Estimates, from a fitted model

Each compound, then its ML-estimated ionisation potential [eV]
CCl$_{3}$H$_{5}$N$_{2}$Sn | 6.83
Sb1.9Bi0.1Se3 | 5.23
GeNiS$_{3}$ | 6.40
CsK2P | 1.74
platinum fluoride (PtF$_{2}$) | 6.53
Ag$_{3}$C$_{6}$NaO$_{6}$Rb$_{2}$ | 5.48
H$_{4}$AsC$_{2}$S$_{2}$N$_{3}$ | 7.09
SiCH6NBr3 | 6.70
calcium magnesium phosphide (CaMg$_{2}$P$_{2}$) (P-3m1, trigonal) | 4.59
ZrH9N6Br3C5 | 7.43
CaLu2O6Zn2 | 6.32
GaSb$_{0.79}$As$_{0.21}$ | 4.94
CoPSe$_{3}$ | 5.71
Cs2NaAg3Sn6N6 | 3.88
potassium thallium tungsten chloride (KTl$_{2}$WCl$_{7}$) | 5.52
As$_{3}$LuO$_{9}$ | 9.39
ZrS$_{0.29}$Se$_{1.71}$ | 6.31
Sr3Al2As4 | 4.15
NiCSN | 6.52
rubidium lead chloride (RbPbCl$_{3}$) | 7.03
rubidium gallium aluminum selenide (RbGa$_{0.75}$Al$_{0.25}$Se$_{2}$) | 5.30
ZnAg2GeSe4 | 6.28
SnH5CCl3O2 | 7.23
GeH$_{6}$CBr$_{3}$N | 6.24
SrSnS3 | 6.51
rubidium thallium bromide (RbTl$_{2}$Br$_{3}$) | 6.25
barium mercury selenide (BaHg$_{3}$Se$_{4}$) | 6.05
Rb2.7Na0.3Sb2F9 | 7.32
BrIPb | 6.99
F$_{4}$STl$_{6}$ | 5.49
calcium rubidium germanide (CaRb$_{2}$Ge) | 2.39
RhBr3 | 6.61